ordered Ca$_{0.5}$Sr$_{0.5}$Cl$_{2}$ (#123) | ML-r²SCAN+rVV10 | static relative permittivity: 7.5
Ca$_{2}$ZrSnSi$_{2}$O$_{10}$ (#2) | ML-DFT (r2SCAN) | static relative permittivity: 15.2
Ba$_{3}$Fe$_{2}$TiO$_{9}$ (#186) | ML-r²SCAN+U and HSE06 | static relative permittivity: 31.9
MnBaO3 (Ccc2) | ML-r²SCAN+U and HSE06 | static relative permittivity: 19.9
Y$_{36}$W$_{5}$SeO$_{72}$ (#2) | ML-r²SCAN and HSE06 | static relative permittivity: 18.8
ThPa2B2C2O6 (R3m) | ML-r²SCAN and HSE06 | static relative permittivity: 25.7
Cs2Rb4Y3Re3N12 (Cm) | ML-DFT (r2SCAN) | static relative permittivity: 11.6
Lu$_{3}$SbO$_{7}$ (#2) | ML-DFT (r2SCAN) | static relative permittivity: 20.2
CrNbO5 (P21/c) | ML-r²SCAN+U and HSE06 | static relative permittivity: 24.8
ZnInVO4F2 (Pna21) | ML-DFT (r2SCAN) | static relative permittivity: 12.3
C$_{7}$H$_{19}$IN$_{2}$ (#4) | ML-DFT (r2SCAN) | static relative permittivity: 4.43
Gd2Ge2O7 (P-1) | ML-r²SCAN, with HSE06's ε∞ | static relative permittivity: 14.3